Estimates, from a fitted model

Columns: ML-estimated fundamental band gap [electron volts]; ML-estimated rigidity modulus [GPa]; ML-estimated formation enthalpy [eV/atom]
EuMnGa$_2$S$_5$ | 2.43 23.5 -1.3
TaICl$_6$O$_2$ | 2.77 7.4 -1.2
In2Bi3Se7F | 0.92 19.3 -0.62
CdAg2S2 | 1.47 18.4 -0.36
Te0.96Se0.04 | 0.36 15.5 -0.02
BiNdS$_3$ | 1.04 30.2 -1.3
PtS$_{1.6}$Se$_{0.4}$ (space group P$\bar{3}$m1) | 0.85 34.4 -0.38
K0.9Ti2Tl0.1F7 | 5.50 30.0 -3.6
Ba(AuTe)2 | 1.30 11.8 -0.80
TbAgSe$_2$ | 1.69 24.2 -1.4
CoCl$_{1.96}$H$_{0.04}$ | 3.92 11.6 -1.1
ZnIn$_2$Se$_{3.84}$Te$_{0.16}$ | 1.80 19.5 -0.70
Cs2PtCl1.2Br4.8 | 1.88 6.5 -1.3
CsSe$_3$ (space group P$\bar{4}$2$_1$m) | 1.63 7.5 -0.61
Cs2Ge3O8 | 4.72 23.9 -2.0
K$_{0.1}$Na$_{1.9}$Hg$_3$O$_4$ | 2.38 18.1 -0.9